Q: What does ML-r2SCAN with HSE06 band edges give for Cd vacancy in Cd3SiSn2P6 (R-3) (in the growth that favours it most) (remark: further charges may be stable)?
A: The formation energy (E_F = E_g/2) is 1.70 eV.

Q: What does ML-r2SCAN give for YWO4Br (#2) (remark: without LO-TO splitting)?
A: The highest Γ-point phonon frequency is 994 cm⁻¹.

Q: What does ML-r2SCAN give for the (110) surface of Mg6Pd3O6(BO3)2 (Cmmm)?
A: The E_vac − E_VBM is 4.52 eV.

Task: estimate the ML-HSE06 + SOC result for the Zn0.1875Mg0.8125S/ZnSe0.9375Te0.0625 heterojunction (substrate: Ge(110)) (remark: this method failed a lab check).
Answer: valence band lineup (Zn0.1875Mg0.8125S measured from ZnSe0.9375Te0.0625) -1.57 eV

Task: estimate the ML-r2SCAN+rVV10 result for the (1-11) face of GaAlGe5O13 (#2).
Answer: surface energy per unit area 1.54 J m-2

Task: estimate the ML-r2SCAN result for the (010) surface of Sr3CaSi2O8 (C2/c).
Answer: E_vac − E_VBM 4.35 eV

Q: What does ML-r2SCAN+rVV10 give for Er2CTe (#166)?
A: The bulk modulus B is 100 GPa.

Q: What does ML-r2SCAN+rVV10 give for Ti4SnC3 (P63/mmc)?
A: The Drude plasma frequency is 3.64 eV.